formula  symmetry  case  functional  remark  result
SrTl(100)/MgO(100) interface  -  -  ML-r2SCAN+rVV10 with HSE06 band edges  this method failed a lab check  n-type barrier height 3.52 eV
ZnTe  R3m  Te and Zn on each other's sites, charge: 0  ML-r²SCAN  -  close anti-site pair energy 5.47 eV
Ba2PdPtTi2Zn2  Cm  -  ML-r²SCAN  -  ΔH_f -0.44 eV/atom
ClEuF  P4/nmm  -  ML-DD-r2SCANH with spin-orbit coupling  -  estimated energy band gap 4.37 eV
P6/mmm YSi2(10-11) on I222 Ag2BaSnS4(010)  -  -  ML-r2SCAN+rVV10  this method failed a lab check  ideal work of separation (W_sep) 0.75 J/m²
Ta2ReIn  Fm-3m  (110) surface  ML-r²SCAN  -  E_surf 1.80 J/m²
CsGe15O2S19V3  P2_1/m  -  ML-r2SCAN+D4  -  ΔH_f -0.62 eV/atom
amorphous Mg50Hf35Zr15 oxide  -  -  ML-r2SCAN+rVV10  a learned potential made the glass  E 138 GPa
MgRhZn2  Fm-3m  -  ML-r²SCAN  -  bulk modulus K 122 GPa
La3Pt4Sc4  I-43m  -  ML-r²SCAN  -  bulk modulus K 85 GPa
AuBa2In3  Cm  -  ML-r²SCAN  -  estimated energy band gap 0.00 eV
CLa8N3O4  R-3m  -  ML-r2SCAN, from the Fermi surface  -  direction-averaged plasma frequency 4.54 eV
S2Zr  R-3m  H interstitial (H_i)  ML-HSE  further charges may be stable  (1+/0) thermodynamic transition level above the valence band edge 1.67 eV
Cl6PuSr  R-3  -  ML-r2SCAN+rVV10  -  ΔH_f -2.39 eV/atom
NbPt2Cu  Pmmn  -  ML-r²SCAN  -  ω_p 4.06 eV
Ag4AuCoFe3La5  P4/mmm  -  ML-r²SCAN  -  modulus of rigidity (G) 20.9 GPa
C3Hf2Zr2  P312  -  ML-r²SCAN  -  electron-phonon resistivity at 300 K 22.2 μΩ-cm
Br8NpSr2Tl  Pbcm  -  ML-HSE  -  estimated energy band gap 3.69 eV
GeN4Si2  R-3  -  ML-r2SCAN+rVV10  -  hole mass 1.76 mₑ
TaAsO5  P-1  neutral As vacancy, As-rich  ML-r²SCAN  -  defect formation enthalpy ΔH_f 9.31 eV
Ga3Si4Pt2Au6  P21212  -  ML-r²SCAN  -  bulk modulus K 128 GPa
LaYRh2Ga2  P4/nmm  -  ML-r²SCAN  -  ΔH_f -0.85 eV/atom
YGa2–α-Ga2O3(0001) interface  -  -  ML-r2SCAN with HSE06 band edges  this method failed a lab check  n-type barrier height 0.10 eV
MgO4SnZr  P2_1/c  -  ML-r²SCAN  without LO-TO splitting  highest Γ-point phonon frequency 706 cm^-1